{"formula": "orthorhombic Ca2Ru3V", "sg": "#65", "xc": "ML-r2SCAN", "reflectance at 550 nm [%]": 57.1}
{"formula": "tetragonal CaMgRuScSr4", "sg": "#139", "xc": "ML-r2SCAN", "reflectance at 550 nm [%]": 54.2}
{"formula": "La3Pd3Au2", "sg": "P-62m", "xc": "ML-r2SCAN", "reflectance at 550 nm [%]": 40.7}
{"formula": "tetragonal B4CoCr", "sg": "#119", "xc": "ML-r2SCAN", "reflectance at 550 nm [%]": 50.5}
{"formula": "cubic As2Fe3Rh3", "sg": "#229", "xc": "ML-r2SCAN", "reflectance at 550 nm [%]": 56.4}
{"formula": "orthorhombic Mn7Si2SnTa", "sg": "#42", "xc": "ML-r2SCAN", "reflectance at 550 nm [%]": 53.0}
{"formula": "tetragonal InMn2Ni", "sg": "#99", "xc": "ML-r2SCAN", "reflectance at 550 nm [%]": 50.0}
{"formula": "tetragonal ordered BaMg0.75Zn0.25", "sg": "#123", "xc": "ML-r2SCAN", "reflectance at 550 nm [%]": 55.1}